Calculated results with some random noise added

We ran approximate HSE06 on F replacing an O atom next to W at a Hf site in HfZrO4 (Pc) (an ordered alloy) (remark: some electrons of F_O–W_Hf(-5) may be the host's own; F_O–W_Hf(-5) may not be converged; some electrons of W_Hf(-4) may be the host's own) and found that its association energy for F_O(-1) + W_Hf(-4) → F_O–W_Hf(-5) is 1.5 eV.
We ran approximate HSE06 on B substituting for C next to an extra, interstitial H atom in 4H-SiC and found that its energy released by the reaction B_C(-1) + H_i(-1) → B_C–H_i(-2) is -0.75 eV.
We ran approximate r2SCAN on diffusing Ta interstitials [+1] in SiGe, ordered as zinc blende (the real alloy is random) (unpaired electrons: 2) and found that its rate-limiting migration barrier (in all three dimensions) is 1.8 eV.
When Be on the Ga sublattice with Li at a site normally held by Ga as its nearest neighbour in β-Ga2O3 is calculated with approximate HSE06 (remark: the host may rearrange around Be_Ga–Li_Ga(+1)), the binding energy of the complex formed via Be_Ga(0) + Li_Ga(+1) → Be_Ga–Li_Ga(+1) is 0.28 eV.